Approximate values: calculated results with some random noise added.

Approximate r2SCAN+rVV10 with HSE06 band edges predicts the valence band offset (Mo0.5W0.5S2 relative to BN) for a boron nitride/W0.5Mo0.5S2 heterobilayer (remark: this method failed a lab check: barrier for holes) to be 0.57 eV.
Here the valence band offset (MoSTe relative to GaTe) for GaTe on MoSTe (remark: this method failed a lab check: barrier for holes) is given by approximate r2SCAN+rVV10 with HSE06 band edges as 0.8 eV.
Applied to a scandium oxybromide/boron nitride heterobilayer (remark: this method failed a lab check: barrier for holes), approximate r2SCAN+rVV10 with HSE06 band edges gives the valence band offset (BN relative to ScOBr) as 1.22 eV.
Estimated valence band offset (WSi2N4 relative to WSeTe) for a WSeTe/WSi2N4 heterobilayer (remark: this method failed a lab check: barrier for holes) (approximate r2SCAN+rVV10 with HSE06 band edges): about -0.76 eV.
What does approximate r2SCAN+rVV10 with HSE06 band edges give for the valence band offset (MoSeS relative to Mo0.5W0.5Te2) of a W0.5Mo0.5Te2/molybdenum sulfide selenide heterobilayer (remark: this method failed a lab check: barrier for holes)? about -0.98 eV.
For a MoSTe/MoTeSe heterobilayer (remark: this method failed a lab check: barrier for holes), the approximate r2SCAN+rVV10 with HSE06 band edges valence band offset (MoTeSe relative to MoSTe) is -1.10 eV.
